1. Au2 Cs1 In5 (121) (Immm): ML-r²SCAN electron work function 3.5 eV
2. film of largely disordered NiSr on HfSiO4, with 2 interfacial O atoms per nm²: ML-r²SCAN (remark: a learned potential made the glass; this method failed a lab check) Φ_m,eff 3.6 eV
3. 1L-WSe2 on an IrTe2 electrode: ML-r2SCAN+rVV10 with HSE06 band edges (remark: this method failed a lab check) Schottky barrier height for electrons 1.2 eV
4. B1 Be2 Fe2 Mg1 (Cmm2): ML-r²SCAN enthalpy of formation 0.0 eV per atom
5. As2 Ba1 Co1 O8 (R-3): ML-r2SCAN+U modulus of rigidity (G) 42 GPa
6. Al2 Au2 Cu3 F30 Sc3 (P-3): ML-r2SCAN+rVV10 hole effective mass m_h* 19 m_0
7. Co(0001)/Ti-terminated aluminium diboride-type TiB2(0001) interface: ML-r2SCAN+rVV10 (remark: this method failed a lab check) separation work 5.2 J m-2
8. amorphous Hf48Zn34Si18 oxide: ML-r2SCAN+rVV10 (remark: a learned potential made the glass) energy of formation from the elements -3.0 eV per atom